{"compound": "Ti5Ge3 on diamond(001)", "method": "ML-r²SCAN", "interface energy [J m⁻²]": 3.43}
{"compound": "PtSi/AlN(0001) Schottky contact", "method": "ML-r²SCAN", "interface energy [J m⁻²]": 1.57}